crystal; symmetry; case; theory; remark; result
I4/mmm Ba2ZnN2 (110) on a F-43m GaP (110) substrate; -; -; ML-r²SCAN+rVV10; this method failed a lab check; work of separation 1.08 J/m²
InPS4; I-4; Fe_{In} defect, under the most favorable growth conditions for the defect; ML-r²SCAN with HSE06 band edges; further charges may be stable; formation energy with Fermi level in mid gap 0.39 eV
BaIrPd2Ga4; R-3m; -; ML-DFT-r2SCAN; -; bulk modulus 84 GPa
Mg2PtO4; Fd-3m; Va_{O} defect; ML-DD-RSH-CAM; further charges may be stable; transition level above valence band (+1/0) 1.79 eV
LaCoGe2; Cmcm; -; ML-DFT-r2SCAN; -; shear modulus 53 GPa
MnWMg2; Fm-3m; (2 2 1)-oriented surface; ML-DFT-r2SCAN; -; work function 3.65 eV
a-Hf0.57Y0.25Ti0.18O1.875; -; -; ML-r²SCAN with HSE06's shift; "a learned potential made the glass; this method failed a lab check"; estimated Tauc gap 4.41 eV
Im-3m Ta(110) on P63/mmc Ru(10-11); -; -; ML-r²SCAN+rVV10; this method failed a lab check; work of separation 6.23 J/m²
MnIn4Al4Se; R3m; (11-26)-oriented surface; ML-DFT-r2SCAN; -; surface energy 0.58 J/m2
Pd5Al2Ga; Pbam; (2 0 1)-oriented surface; ML-DFT (LDA); -; work function 5.06 eV
Co0.61Ta0.34W0.05 metallic glass; -; -; ML-DFT-r2SCAN; a learned potential made the glass; density 13.30 g/cm³
Bi2Si2O7; P21/c; (201) surface; ML-DFT-r2SCAN; -; surface energy 0.54 J/m2
a-Ba0.89B0.11O1.05; -; -; ML-r²SCAN with HSE06's shift; "a learned potential made the glass; this method failed a lab check"; estimated Tauc gap 3.60 eV
Zr3CSb; Cmcm; -; ML-DFT-PBEsol; -; formation energy -0.86 eV/atom
Rb2CN2; C2; -; ML-r²SCAN+rVV10; -; shear modulus 9.2 GPa
double perovskite Sr2HoRuO6; -; Sr vacancy hopping, ion charge: 3, path: the easiest; ML-HSE06 on a learned potential's paths; -; migration barrier 2.51 eV